(111)-oriented Zn4AgGa7Al4 surface [#71] / ML-RPBE / O adsorption energy (RPBE): -0.84 eV
Sr24ZnIr7O48 [P-1], (010) surface / ML-r2SCAN / r²SCAN adsorption energy of H2O: -1.04 eV
(001)-oriented Nb3Ag2Si4 surface [#5] / an ML model of the study of adsorption in HSE06+D4 (starting from r2SCAN's structures) / E_ads(H) from HSE06+D4: -0.35 eV
(100)-oriented Sc5Ge2Te2 surface [#64] / ML-RPBE / N adsorption energy (RPBE): -1.51 eV
(0001)-oriented ScHfO2 surface [#166] / an ML model of the study of adsorption in HSE06 (starting from r2SCAN's structures) / Ead of H using HSE06: -1.07 eV
(001)-oriented K9IrPt8O24 surface [#6] / an ML model of the study of adsorption in HSE06 (starting from r2SCAN's structures) / Ead of H using HSE06: -1.41 eV
Cu4MgO3 [Pm], (001) surface / an ML model of the study of adsorption in HSE06 (starting from r2SCAN's structures) / Ead of H using HSE06: 0.06 eV
(100)-oriented Ca7Fe2Ni3P6Rh7 surface [#25] / ML-RPBE / N adsorption energy (RPBE): -0.38 eV
(0001)-oriented SmCu2Zn surface [#194] / ML-r2SCAN / r²SCAN adsorption energy of NH3: -1.00 eV
(11-3)-oriented Pt8Zn2Ga surface [#12] / ML-RPBE / DFT-RPBE OH adsorption energy: 0.54 eV
Ti3VN4 [Cmmm], (131) surface / an ML model of the study of adsorption in HSE06+D4 (starting from r2SCAN+rVV10's structures) / E_ads(H) from HSE06+D4: 0.09 eV
(01-3)-oriented MgAlZnHg2BiTe4 surface [#2] / an ML model of the study of adsorption in HSE06 (starting from r2SCAN's structures) / Ead of O using HSE06: 0.15 eV
Cr2GeO4 [Fd-3m], (331) surface / ML-RPBE / Cl adsorption energy (RPBE): -1.12 eV
(110)-oriented BaZn2Ti2O7 surface [#36] / ML-r2SCAN / r²SCAN adsorption energy of CO: -0.54 eV
(010)-oriented Al6Os7Ir2N3 surface [#25] / an ML model of the study of adsorption in HSE06+D4 (starting from r2SCAN+rVV10's structures) / ΔE_ads(CO) at the HSE06-D4 level: -2.12 eV
(001)-oriented KIn6As5Te2 surface [#115] / ML-r2SCAN / E_ads(H) from r2SCAN: 1.13 eV